# Neural-network predictions

Task: estimate the ML-r2SCAN+U result for hexagonal Co3 Mg2 O8 (space group P6<sub>3</sub>mc).
Answer: hole effective mass 6.3 m_0

Q: What does an ML model of a dielectric-dependent hybrid+SOC give for CaSnO3/PbHf0.5Ti0.5O3 on CaHf0.75Ge0.25O3(001) (remark: this method failed a lab check)?
A: The valence-band edge of CaSnO<sub>3</sub> above that of PbHf<sub>0.5</sub>Ti<sub>0.5</sub>O<sub>3</sub> is -1.88 eV.

Q: What does ML-r2SCAN give for the Li–N exchange defect in trigonal B6 Li1 N4 (space group P-3m1) (charge: 0)?
A: The formation energy of a close antisite pair is 4.85 eV.

Task: estimate the ML-r2SCAN result for the tetragonal Ca4 La2 O1(1 0 1) surface (space group I4<sub>1</sub>/amd).
Answer: γ<sub>surf</sub> 0.63 J m⁻²

Task: estimate the ML-r2SCAN+rVV10 result for amorphous Ni96Si4 oxide (remark: a learned potential made the glass).
Answer: tensile modulus 103 GPa

Task: estimate the ML-r2SCAN result for cubic Ga3 La3 Pt2 Te4 (space group Pm-3m).
Answer: estimated energy gap 0.00 eV

Task: estimate the ML-r2SCAN result for Ti2AlBSe4 (space group I-4).
Answer: r2SCAN-BTE orientationally averaged lattice thermal conductivity at 300 K in the isotopically pure limit 10.4 W m⁻¹ K⁻¹

Q: What does ML-HSE06 give for a P-on-In antisite defect in monoclinic In3 P1 Te3 (space group Cc) (remark: further charges may be stable)?
A: The trap level E<sub>t</sub> − E<sub>v</sub> (+/0) is 0.42 eV.